According to ML-r2SCAN+rVV10, Sr2SiTe2Se2 (P21/m) (at 300 K) has a polycrystalline lattice thermal conductivity (100 nm grain size) of 0.5 W m⁻¹ K⁻¹. According to ML-r2SCAN, Ac4O3F (Pm-3m) has a N(E_F) of 0.50 per eV per atom.